# Machine-learning estimates

1. ZrVAs [Pnma]: ML-r2SCAN electrical resistivity times electron MFP 26.5 ×10⁻¹⁶ Ω m²
2. Bi6C2P7 [C2/m]: ML-r²SCAN+rVV10 electrical resistivity times electron MFP 54.1 ×10⁻¹⁶ Ω m²
3. Sc3Zr7In4 [C2/m]: ML-r2SCAN electrical resistivity times electron MFP 29.6 ×10⁻¹⁶ Ω m²
4. YPtRh2 [Cmcm]: ML-r2SCAN electrical resistivity times electron MFP 12.5 ×10⁻¹⁶ Ω m²
5. Mg4Ru4Ga [I4/mmm]: ML-r2SCAN electrical resistivity times electron MFP 16.9 ×10⁻¹⁶ Ω m²
6. Zr2SiAs5P2Se3 [Pmn2_1]: ML-r2SCAN electrical resistivity times electron MFP 49.2 ×10⁻¹⁶ Ω m²
7. Ta4Al3Co4Ge10 [P4_2/nnm]: ML-r2SCAN electrical resistivity times electron MFP 30.1 ×10⁻¹⁶ Ω m²
8. Mg5Rh4In [P4/mmm]: ML-r2SCAN electrical resistivity times electron MFP 12.4 ×10⁻¹⁶ Ω m²